Task: estimate the ML-DFT (r2SCAN) result for CaCu3 in P63/mmc.
Answer: plasma frequency ω_p 5.53 eV

Q: What does ML-DFT (r2SCAN) give for tetragonal Pt21Ru2SnFeZn9 in P4/mmm?
A: The plasma frequency ω_p is 3.41 eV.

Q: What does ML-DFT (r2SCAN) give for hexagonal Ni2ZrLaP2 in P63/mmc?
A: The plasma frequency ω_p is 3.24 eV.

Q: What does ML-DFT (r2SCAN) give for orthorhombic Ga2SrGe2 in Cmcm?
A: The plasma frequency ω_p is 2.58 eV.

Q: What does ML-r2SCAN, from the Fermi surface give for monoclinic CoGaAl8Nb2 in P2/m?
A: The direction-averaged plasma frequency is 2.66 eV.

Q: What does ML-DFT (r2SCAN) give for Hf3Ga8MoRh12 in Pm?
A: The plasma frequency ω_p is 2.54 eV.

Task: estimate the ML-DFT (r2SCAN) result for orthorhombic Zn4AuPd3La2 in Immm.
Answer: plasma frequency ω_p 4.28 eV

Q: What does ML-DFT (r2SCAN) give for CaMnNiP2 in I-4m2?
A: The plasma frequency ω_p is 3.10 eV.

Q: What does ML-DFT (r2SCAN) give for La8Mg2Si in C2/m?
A: The plasma frequency ω_p is 2.11 eV.

Task: estimate the ML-DFT (r2SCAN) result for orthorhombic Cu6Fe2Al6Mn5Mg5 in Immm.
Answer: plasma frequency ω_p 2.71 eV

Q: What does ML-DFT (r2SCAN) give for Sr8MgBiPt4 in P1?
A: The plasma frequency ω_p is 1.64 eV.

Q: What does ML-DFT (r2SCAN) give for orthorhombic Ni48Mn16Ge2B in Ama2?
A: The plasma frequency ω_p is 3.59 eV.